These calculated values have been blurred a little, so none is exact

Formula  Space group  System  Method  Result
c-Si  -  (Se_Si + Ni_i) complex  approximate HSE06  pair binding energy ((Se_Si–Ni_i)²⁺ from Se_Si²⁺ + Ni_i⁰, > 0 is attractive) 0.02 eV
wurtzite ZnO  P63mc  N on O's site next to interstitial Zn  approximate HSE06  pair binding energy ((N_O–Zn_i)²⁺ from N_O⁰ + Zn_i²⁺, > 0 is attractive) -0.12 eV